Neural-network predictions for materials that may not exist.

ML-r2SCAN run on a-ZrO2–CoPt interface, with 4.5 interfacial O atoms per nm² (remark: a learned potential made the glass) finished: work of separation W_sep without relaxation = 2.51 J m-2